Estimates for ideal, clean interfaces

ML-r²SCAN+rVV10 predicts that P-3m1 PtSe2(0001) on P-1 Fe3Al2Si3(001) (remark: this method failed a lab check: work of separation) has a work of separation W<sub>sep</sub> of 1.4 J m⁻².
ML-r²SCAN+rVV10 predicts that tetragonal TiGa<sub>3</sub>(112)/cubic ScB<sub>12</sub>(100) has a work of separation W<sub>sep</sub> of 3.21 J m⁻².